Machine-learning estimates, not calculations

Q: What does estimated HSE06 give for a defect pair of aluminum replacing silicon and nitrogen replacing oxygen in low quartz (silicon dioxide) (remark: shallow levels aren't counted)?
A: The transition level below conduction band (-1/-2) is 2.41 eV.

Task: estimate the surrogate HSE06 result for a defect pair of cobalt at an interstitial site and lithium at an interstitial site in cubic indium(III) oxide.
Answer: binding energy (positive if they attract) (between neutral defects) -0.25 eV

Task: estimate the estimated HSE06 result for a defect pair of silver replacing carbon and indium replacing silicon in 4H-silicon carbide (remark: shallow levels aren't counted).
Answer: transition level above valence band (+2/+1) 0.2 eV

Task: estimate the surrogate HSE06 result for C on La's site next to P on O's site in rhombohedral LaAlO3 (space group R-3c).
Answer: binding energy (positive if they attract) (C_La(+1) + P_O(+7) → C_La–P_O(+8)) 2.07 eV

Task: estimate the estimated HSE06 result for Ba on B's site next to Si on B's site in cubic BAs (space group F-43m).
Answer: binding energy (positive if they attract) (Fermi level at the conduction band's bottom) 0.41 eV

Task: estimate the ML-r²SCAN result for arsenic interstitial migration in bulk 2H-tungsten disulphide (net charge 0).
Answer: migration barrier 0.75 eV

Q: What does ML-HSE06 give for a defect pair of carbon replacing nitrogen and potassium at an interstitial site in β-silicon nitride (space group P6_3/m)?
A: The binding energy (positive if they attract) (C_N(0) + K_i(+1) → C_N–K_i(+1)) is 0.16 eV.

Task: estimate the surrogate HSE06 result for Cl on O's site next to Zr on Zn's site in wurtzite ZnO (space group P63mc).
Answer: binding energy (positive if they attract) (Fermi level at the conduction band's bottom) -1.27 eV

Task: estimate the ML-predicted HSE06 result for boron interstitial migration in cuprite copper(I) oxide (triply positive).
Answer: migration barrier 0.96 eV

Task: estimate the ML-HSE06 result for a defect pair of boron replacing hafnium and interstitial hafnium in HZO (HfZrO4) (space group Pc) (an ordered alloy).
Answer: binding energy (positive if they attract) (Fermi level at the conduction band's bottom) 1.43 eV

Q: What does ML-predicted HSE06 give for a defect pair of selenium replacing arsenic and silicon replacing gallium in zinc-blende gallium(III) arsenide (remark: shallow levels aren't counted)?
A: The transition level above valence band (+2/0) is 1.11 eV.

Task: estimate the ML-estimated HSE06 result for a defect pair of silicon replacing gallium and a gallium vacancy in IGZO (InGaZnO4) (space group P2/m) (an ordered alloy) (remark: shallow levels aren't counted).
Answer: transition level above valence band (+1/-2) 1.38 eV